Approximate values: calculated results with some random noise added.

Evaluating the pairing energy for n-type limit, E$_{F}$ = E$_{c}$ (energy released on pairing) for a defect pair of O-site F and Zr-site Sc in monoclinic zirconium dioxide (P2$_{1}$/c) with approximate hybrid DFT (HSE06) gives 0.4 eV.
In this work, the VBO (PtTeSe − Mo$_{0.5}$W$_{0.5}$Te$_{2}$) for Mo$_{0.5}$W$_{0.5}$Te$_{2}$/PtTeSe bilayer (remark: this method failed a lab check: barrier for holes) at the approximate r2SCAN+rVV10 with HSE06 band edges level is about -0.39 eV.
Property: p-type barrier height; system: crystalline NbTaN$_{2}$ on an a-HfSiO$_{4}$ substrate, with 2 interfacial O atoms per nm² (remark: a learned potential made the glass; doubtful); approximate r2SCAN with HSE06 band edges value: about 4.4 eV.
The pairing energy for neutral pair from neutral constituents (energy released on pairing) obtained with approximate hybrid DFT (HSE06) for Hf on Si's site next to Zr on Si's site in α-quartz SiO2 (P3221) is about -0.03 eV.
Q: What is the approximate HSE06 with spin–orbit coupling segregation energy E$_{seg}$ from the bulk for a-Ni$_{0.50}$Si$_{0.50}$/Si (contact sample 4, dopant: Sb_Si, plane 4, site 3, NN: 4 Si)? A: about -0.50 eV.
The value we adopt for the approximate PBE0 (2-/3-) level relative to the valence band maximum of a defect pair of Hf-site W and an O vacancy defect in monoclinic hafnia (remark: some electrons of W_Hf–v_O(-3) may be the host's own) is 5.08 eV.
Going by approximate r2SCAN with HSE06 band edges, the n-type barrier height for IrGa on diamond(001) (remark: this method failed its lab check) should be 4.35 eV.
The value we adopt for the approximate DFT (r2SCAN) energy change on moving the impurity from bulk germanium to the interface of antimony occupying the germanium site at the interface of GaAs grown on (001)-oriented germanium (areal density 1.55 × 10¹⁴ cm⁻²) is -0.1 eV.
Note on interstitial Be diffusion in tetragonal tin monoxide (+2 charge state): migration barrier within the (0 0 1) plane with approximate DFT (r2SCAN) is about 0.77 eV.
With the approximate hybrid DFT (HSE06) functional, the migration barrier height along [0 0 1] for interstitial Fe diffusion in rutile germania (+3 charge state, unpaired electrons: 1) (remark: By the program's test, r2SCAN's top is a crossing of two electronic states, and not a smooth saddle; If the spin changes on the way, to 3 unpaired electrons, the barrier in r2SCAN in the smaller cell could be as low as 1.03 eV; If the spin changes on the way, to 5 unpaired electrons, the barrier in r2SCAN could be as low as 0.42 eV; In HSE06 the form with 5 unpaired electrons is 0.19 eV lower, and its own barrier is 0.32 eV) works out to about 1.65 eV.
If you need the dopant energy at the interface relative to that in bulk InP for Mg in place of Ga or In at the interface of In0.5Ga0.5As on InP(001) (0.72×10¹⁴ per cm²), approximate DFT (r2SCAN) gives -0.2 eV.
Going by approximate r2SCAN+rVV10 with HSE06 band edges, the n-type barrier height for the Pd$_{3}$S(001)/AlGaN$_{2}$(100) [wurtzite (11-20)] contact (remark: this method failed a lab check: a barrier's change between two metals on one substrate) should be 2.5 eV.
In the approximate hybrid DFT (HSE06) description of As on Ge's site next to C on Ge's site in diamond-cubic Ge (Fd-3m), the pairing energy for neutral pair from neutral constituents (energy released on pairing) is -0.75 eV.
